Estimates, from a fitted model

For each compound: ML-estimated band gap [electron volts]; ML-estimated high-frequency dielectric constant; ML-estimated bulk modulus K [GPa]; ML-estimated static dielectric constant; ML-estimated total thermal conductivity [W/(m K)]
Bi₂S₀.₂₂O₂.₇₈: 2.63, 6.1, 37.2, 41.6, 1.02
GaAg5S4: 1.55, 7.0, 54, 12.6, 0.337
Cs3W0.92Bi1.08Cl9 (P321): 1.52, 3.62, 14.1, 9.2, 0.352
I₆K₂RbSc: 2.82, 3.39, 11.6, 6.9, 0.54
NaRbSe: 2.70, 3.60, 21.5, 8.4, 1.27
Ga₁.₉₉Sn₀.₀₁O₃ (Pna2₁): 4.98, 3.52, 186, 12.3, 5.2
CuLuOSe: 2.43, 6.9, 97, 19.1, 1.98
Ba3WBr2O5: 4.13, 3.35, 41.9, 9.7, 1.28
LiNdS₄Si: 3.46, 5.4, 46.7, 12.4, 1.24
Be₂EuP₂: 0.97, 9.6, 71, 14.4, 8.9
Cu₆H₁₂O₂₄Ti₆: 2.78, 3.96, 81, 12.7, 2.93
Cu₄O₂.₈₈Si₀.₁₂: 1.65, 6.5, 112, 7.5, 2.60
CeY3Se6: 1.25, 7.6, 66, 18.1, 1.12
BiNaOS: 1.46, 6.8, 46.1, 43.3, 1.20
BaCe₂S₄: 2.13, 5.8, 61, 16.8, 1.08
Mg₂Si₀.₄₂₂₄Te₀.₀₁₇₆Sn₀.₅₅Bi₀.₀₁: 0.51, 15.1, 46.8, 22.8, 3.43